{"compound": "(11-20) rhombohedral Ag3SbO3 surface", "space_group": "R3c", "system": "from the bulk band edges", "method": "ML-DFT-r2SCAN", "IP [eV]": 5.06}
{"compound": "rhombohedral ScRu6Zn8 intermetallic", "space_group": "R-3", "method": "ML-DFT-r2SCAN", "unscreened plasma frequency [eV]": 2.91}
{"compound": "orthorhombic sodium rhenium oxide (NaReO4)", "space_group": "Pbcn", "system": "(010) face", "method": "ML-r2SCAN+rVV10", "IP [eV]": 8.11}
{"compound": "(01-1) triclinic LaPO4 surface", "space_group": "P-1", "method": "ML-DFT-r2SCAN", "IP [eV]": 7.13}
{"compound": "BaSrTiGeO6", "space_group": "F-43m", "method": "ML-r2SCAN+U", "hole effective mass [m₀]": 1.85}
{"compound": "rhombohedral HfMgAsN", "space_group": "R-3m", "method": "ML-DFT-HSE06", "estimated band gap Eg [eV]": 0.10}
{"compound": "V-doped W at 800 K", "method": "ML-DFT-r2SCAN", "ΔG_seg (bulk → GB) [eV]": -0.16}
{"compound": "(10-14) hexagonal ordered Sc1.5Al0.5N surface", "space_group": "P6_3/mmc", "method": "ML-DFT-r2SCAN", "adsorption energy E_ads of S at the r2SCAN level [eV]": -3.55}
{"compound": "cubic Li2S(111) deposited on cubic InSb(110)", "method": "ML-r2SCAN+rVV10 with HSE06 band edges", "valence band offset (Li2S relative to InSb) [eV]": -1.12}
{"compound": "η-carbide-type Zr4Pd2O", "method": "ML-r2SCAN, from the Fermi surface", "mean free-carrier plasma frequency ωpl [eV]": 1.86}
{"compound": "HfTiSn2B2As2Se12", "space_group": "P21", "method": "ML-r2SCAN+rVV10", "average lattice thermal conductivity κL at room temperature without isotope scattering (Boltzmann transport equation, r2SCAN) [W m⁻¹ K⁻¹]": 0.68}
{"compound": "cubic copper tantalum niobium selenide (Cu6TaNbSe8)", "space_group": "F-43m", "system": "Mo on the Ta site", "method": "ML-DD-RSH-CAM", "remark": "further charges may be stable", "(0/-) level relative to the valence band maximum [eV]": 2.12}